{"formula": "ordered CuBTe0.25Se1.75", "sg": "P1", "xc": "ML-r²SCAN", "average electron effective mass [m_0]": 0.50}
{"formula": "Be3Na6P4S16", "sg": "R3m", "xc": "ML-r²SCAN", "average electron effective mass [m_0]": 1.65}
{"formula": "K3Ce3V7S6O37", "sg": "P-1", "xc": "ML-r²SCAN+U", "average electron effective mass [m_0]": 21.4}
{"formula": "CaCr4As4O16", "sg": "Cm", "xc": "ML-r²SCAN+U", "average electron effective mass [m_0]": 3.0}
{"formula": "Ruddlesden-Popper ZrBa2S4", "xc": "ML-r²SCAN", "average electron effective mass [m_0]": 0.271}
{"formula": "Ag3SeF", "sg": "R3", "xc": "ML-r²SCAN", "average electron effective mass [m_0]": 0.268}
{"formula": "NiFeCdP2N2O13", "sg": "P-1", "xc": "ML-r²SCAN+U", "average electron effective mass [m_0]": 24.5}
{"formula": "PuNpBa2O6", "sg": "C2", "xc": "ML-r²SCAN", "average electron effective mass [m_0]": 10.4}
{"formula": "C10H9BrRu", "sg": "P21/m", "xc": "ML-r²SCAN+rVV10", "average electron effective mass [m_0]": 3.9}
{"formula": "Pb2CaCs3Br9", "sg": "P-3m1", "xc": "ML-r²SCAN+rVV10", "average electron effective mass [m_0]": 0.47}
{"formula": "Tl3Ce2BiSe6", "sg": "P21/c", "xc": "ML-r²SCAN+rVV10", "average electron effective mass [m_0]": 1.12}
{"formula": "CaCrF4", "sg": "C2/c", "xc": "ML-r²SCAN+U", "average electron effective mass [m_0]": 5.8}